Estimates, from a fitted model

Table. ML-estimated forbidden gap [eV].
LaTl3Br6 = 3.28
CsYCdIrSe5 = 1.32
La3LuO0.36Se5.64 = 1.60
Rb2BaTa2O7 = 3.73
Sn0.9Ca0.1Se = 0.81
Yb0.92La0.08O0.7H1.6 = 1.50
KV4H11O16 = 2.98
RbPdCl3 = 2.09
ZnBaSe2 = 2.68
GaH3 = 5.73
Sr6Ru2N6O = 0.57
Ge0.96O2Ti0.04 = 4.58
Y0.08PrHo2.92S6 = 2.26
Cd0.18Hg0.82Se = 0.53
BaCu2Sn0.6Sr0.4S4 (space group P31) = 1.99
Ag2CdSn0.7Ge0.3S4 = 1.93
PrTeO4Br = 3.40
Al2Ag2Bi2O3I8 = 1.97
MnPS2.6O0.4 (space group C2/m) = 3.11
NiSb2CrSe7 = 0.52
Co0.6Pd0.4Si3P3 = 1.45
Pb3SeO6 = 3.37
ClCrSe = 1.42
Rb2Pb3(SbS5)2 = 1.83
Pr2Si2Te7 = 0.91
Cs3Ta2S11Cl = 2.15
BaAg2SiO4 = 2.67
Cs2BaSnSe4 = 2.58
KMgCrF = 1.21
Sc2GeBr2 (space group P-3m1) = 0.73
Sr2Cu2ZrSe5 = 1.18
Ag2Bi2Te3S = 0.19